Estimated by a model fitted to DFT

## Pm-3m NiAl(110) on P63/mmc YSF(10-10)
surrogate r²SCAN+rVV10 results
remark: this method failed a lab check: work of separation
work of separation per unit area: 0.5 J m⁻²